Estimated by a model fitted to DFT

ML-HSE06 gives sodium at a gallium site paired with interstitial potassium in zinc-blende GaP a charge-conserving binding energy for Na_Ga(-1) + K_i(+1) → Na_Ga–K_i(0) of 0.72 eV.